Surrogate-model predictions

Within surrogate r2SCAN+rVV10, the orthorhombic FeP₂(001)/tetragonal ScPO₄(110) interface is found to have a work of separation W_sep of 0.7 J/m^2.
a Tl(0001) coating on PtCoO₂(011̄2) (delafossite structure) was studied in surrogate r2SCAN+rVV10 (remark: this method has passed no lab check, and failed one on pairs that react), where its work of separation W_sep equals 1.3 J/m^2.
F-43m LiAlGe(110) on Fd-3m MgSc2S4(110) was studied in surrogate r2SCAN+rVV10, where its work of separation W_sep equals 0.9 J/m^2.
Fm-3m LaH2(111) on Cmcm ZrTe5(010) was studied in surrogate r2SCAN+rVV10, where its work of separation W_sep equals 1.5 J/m^2.
Within surrogate r2SCAN+rVV10, the C40 NbGe₂(101̄0)/cubic GaAs(110) interface (remark: this method failed a lab check: work of separation) is found to have a work of separation W_sep of 1.5 J/m^2.
Within surrogate r2SCAN+rVV10, Fd-3m LaNi2(111) on Pm-3m HoHg(100) is found to have a work of separation W_sep of 2.6 J/m^2.
the trigonal La₂O₂S(0001)/rhombohedral InSe(0001) interface was studied in surrogate r2SCAN+rVV10, where its work of separation W_sep equals 0.4 J/m^2.
Within surrogate r2SCAN+rVV10, R-3 CaMgC2O6(10-11) on Pmmn CrSBr(001) is found to have a work of separation W_sep of 0.2 J/m^2.
Within surrogate r2SCAN+rVV10, the trigonal PtSe₂(0001)/orthorhombic V₂B₃(111) interface is found to have a work of separation W_sep of 1 J/m^2.
the tetragonal TiH₂(101)/cubic Li₂Te(111) interface was studied in surrogate r2SCAN+rVV10 (remark: this method failed a lab check: work of separation), where its work of separation W_sep equals 0.4 J/m^2.
Within surrogate r2SCAN+rVV10, the tetragonal Ti₅Si₄(001)/cubic TaC(100) interface is found to have a work of separation W_sep of 2.5 J/m^2.
the WC-type ZrTe(112̄0)/fluorite ThO₂(110) interface was studied in surrogate r2SCAN+rVV10 (remark: this method failed a lab check: work of separation), where its work of separation W_sep equals 0.9 J/m^2.